{"formula": "a-SiO2/a-HfO2 interface with Sr–V oxide interlayer (cation ratio 75:25)", "xc": "ML-r²SCAN", "remark": "a learned potential made the glass; this method failed a lab check; the HfO2 is largely crystalline", "shift in threshold voltage [V]": -0.917}
{"formula": "amorphous SiO2/HfO2 gate stack with 3.6×10¹⁴ cations/cm² in its 50% Ge–50% Rb oxide dipole layer", "xc": "ML-r²SCAN", "remark": "a learned potential made the glass; this method failed a lab check; the HfO2 is largely crystalline", "shift in threshold voltage [V]": -1.088}
{"formula": "a-SiO2/a-HfO2 interface with Sr–Yb oxide interlayer (cation ratio 75:25)", "xc": "ML-r²SCAN", "remark": "a learned potential made the glass; this method failed a lab check; the HfO2 is largely crystalline", "shift in threshold voltage [V]": -0.976}
{"formula": "a-SiO2/a-HfO2 interface with Be–In oxide interlayer (cation ratio 50:50)", "xc": "ML-r²SCAN", "remark": "a learned potential made the glass; this method failed a lab check; the HfO2 is largely crystalline", "shift in threshold voltage [V]": -0.038}
{"formula": "a-SiO2/a-HfO2 interface with Ba–Ge oxide interlayer (cation ratio 50:50)", "xc": "ML-r²SCAN", "remark": "a learned potential made the glass; this method failed a lab check; the HfO2 is largely crystalline", "shift in threshold voltage [V]": -0.804}
{"formula": "amorphous SiO2/HfO2 with an oxide layer of 75% Mo and 25% Li", "xc": "ML-r²SCAN", "remark": "a learned potential made the glass; this method failed a lab check; the HfO2 is largely crystalline", "shift in threshold voltage [V]": -0.570}
{"formula": "a-SiO2/a-HfO2 interface with Pr–Pb oxide interlayer (cation ratio 75:25)", "xc": "ML-r²SCAN", "remark": "a learned potential made the glass; this method failed a lab check; the HfO2 is largely crystalline", "shift in threshold voltage [V]": -0.717}
{"formula": "amorphous SiO2/HfO2 with an oxide layer of 75% Yb and 25% Zr", "xc": "ML-r²SCAN", "remark": "a learned potential made the glass; this method failed a lab check; the HfO2 is largely crystalline", "shift in threshold voltage [V]": -0.199}